Sr$_{2}$ZrO$_{6}$Te (R3, no. 146) was studied in ML-r2SCAN meta-GGA, where its conduction-band effective mass equals 1.1 m_0.

Within ML-r²SCAN+U, strontium lanthanum manganese oxide (SrLa$_{2}$Mn$_{2}$O$_{8}$) (P1, no. 1) is found to have a conduction-band effective mass of 0.9 m_0.

Within ML-r2SCAN meta-GGA, calcium gallium tin oxide (CaGa$_{2}$SnO$_{6}$) (R-3, no. 148) is found to have a conduction-band effective mass of 0.4 m_0.

Na3ZnAt3O4 (P-1) was studied in ML-r2SCAN meta-GGA, where its conduction-band effective mass equals 0.5 m_0.

Cu$_{6}$H$_{25}$C$_{18}$S$_{5}$N$_{7}$ (P4/nmm, no. 129) was studied in ML-r2SCAN meta-GGA, where its conduction-band effective mass equals 3 m_0.

UBa₂Tl₃Te₆ (C2/m) was studied in ML-r²SCAN+rVV10, where its conduction-band effective mass equals 5 m_0.

C22H30N12NiO8 (P-1) was studied in ML-r²SCAN+rVV10, where its conduction-band effective mass equals 10 m_0.

Within ML-r2SCAN meta-GGA, magnesium gallium lead fluoride (MgGa$_{2}$PbF$_{10}$) (Pm, no. 6) is found to have a conduction-band effective mass of 1.0 m_0.